Estimates, from a fitted model

Zr0.3Hf0.7NiSn (space group F-43m) (ML-estimated lattice constant a: 6.6 Å)